Estimated by a model fitted to DFT

* SiC [P63mc], interstitial P atom in the +1 charge state, 4H: surrogate r2SCAN hopping barrier for long-range diffusion 1.47 eV